Be$_{24}$Te$_{32}$Pt$_{7}$Rh (Pbcn) by ML-r²SCAN → formation energy -0.42 eV/atom
Nb4Al5V2Pt16 (C2/m) by ML-r²SCAN → formation energy -0.83 eV/atom
IrSiO$_{4}$ (C2) by ML-r²SCAN → formation energy -1.81 eV/atom
Zr3IrZn (Cmc21) by ML-r²SCAN → formation energy -0.53 eV/atom
HfGeS$_{3}$ (R3m) by ML-r2SCAN+rVV10 → formation energy -1.14 eV/atom
SrMg$_{2}$F$_{6}$ (P$\bar{3}$1m) by ML-r²SCAN → formation energy -3.89 eV/atom
Sc$_{2}$ZrN$_{2}$ (P$\bar{3}$m1) by ML-r²SCAN → formation energy -1.70 eV/atom
YScPt$_{2}$ (P4/mmm) by ML-r²SCAN → formation energy -1.28 eV/atom
CH$_{5}$BN$_{2}$S (P6$_{3}$/m) by ML-r2SCAN+rVV10 → formation energy -0.34 eV/atom
Li$_{6}$Sr$_{3}$Ta$_{2}$O$_{11}$ (Pmma) by ML-r²SCAN → formation energy -2.81 eV/atom
C7H5I2O2Re (C2/m) by ML-r2SCAN+rVV10 → formation energy -0.18 eV/atom
MgHgGe$_{2}$As$_{4}$ (I$\bar{4}$) by ML-r²SCAN → formation energy -0.18 eV/atom